Surrogate-model predictions

estimated r2SCAN+rVV10 predicts that In(101) on a zircon-structured ZrSiO₄(100) substrate (remark: this method failed a lab check: a work of adhesion's change between two substrates) has a work of separation (WoS) of 0.59 J/m².
estimated r2SCAN+rVV10 predicts that tetragonal AlGaAs₂(100) [zincblende (110)] with a cubic TaC(100) overlayer (remark: this method failed a lab check: work of separation) has a work of interfacial separation of 1.02 J/m².
estimated r2SCAN+rVV10 predicts that cubic CaSe(100) with an orthorhombic MoP₂(010) overlayer (remark: this method failed a lab check: work of separation) has a work of interfacial separation of 0.4 J/m².
estimated r2SCAN+rVV10 predicts that P63/mmc WB2(0001) on Pnma Co2Si(100) has a work of interfacial separation of 5.49 J/m².